Estimates, from a fitted model

Table. ML-estimated shear modulus [GPa].
SrMgO2 | 72
Ba0.92Ni4Sb5.71Sn6.29 | 44
Hf0.23Ti0.77 | 44
Mg0.78S0.22 | 23
CrPdCo | 78
Cu2GeF8 | 24
CaCu(CO3)2 | 37
La2Si2Sn | 37
ScH3 | 59
Na3TiF7 (Cm) | 21
Al2(CoSi)3 | 90
V2CS (P63/mmc) | 110
MgZn3H4N4 | 31
Rb5Si2F13 | 11
Cd2CaO3 | 53
Nd2SrFe2O7 | 74
CdIn3AgSe6 | 15
CoSi3 (P42/mnm) | 80
AlZr6Ir4Si | 80
In3Pd | 27
Ba0.3K0.7SbO3 (Pm-3m) | 80
Co3Pt7 | 90
Mg0.94OZn0.06 | 120
Nd2SrAl1.9Ga0.1O7 | 100